A fitted model's guesses for possibly hypothetical materials

Calculations on MgO-SiO2-TiO2 glass (molar ratio 66:18:16) with an ML model of a learned potential yield a mass density (ρ) of 3.12 g/cm3.

Calculations on a hexagonal TiB2(10-11)/L12 VIr3(110) stack with ML-r2SCAN+rVV10 (remark: this method failed a lab check) yield a separation work of 4.85 J m-2.

With ML-r2SCAN, we obtain for Sc2Ti2Sb2N (I4/mmm) a bulk modulus B0 of 102 GPa.

With ML-r2SCAN+rVV10, we obtain for the (0001) surface plane of SrMgTe2 (R-3m) a surface formation energy of 0.53 J m-2.